the calcium gallium silicide CaGa2Si2 (P-3m1) was studied in ML-r2SCAN, where its minimum reflectance of the dip equals 46.5 %.
La5In5P5Ir9Rh6 (P-3m1) was studied in ML-r2SCAN, where its minimum reflectance of the dip equals 46.6 %.
intermetallic Pd6Sn5Al (Immm) was studied in ML-r2SCAN, where its minimum reflectance of the dip equals 56.6 %.
HfMnZn6IrPd7 (P4/mmm) was studied in ML-r2SCAN, where its minimum reflectance of the dip equals 47.8 %.
Within ML-r2SCAN+rVV10, intermetallic Ca4Al2Cu2Au (Cmcm) is found to have a minimum reflectance of the dip of 53.3 %.
the tungsten germanide W2Ge7 (C2/m) was studied in ML-r2SCAN, where its minimum reflectance of the dip equals 49.2 %.
Zn2Fe6B13Sb (Fm-3m) was studied in ML-r2SCAN, where its minimum reflectance of the dip equals 46.1 %.
intermetallic YAg4In (F-43m) was studied in ML-r2SCAN, where its minimum reflectance of the dip equals 60.4 %.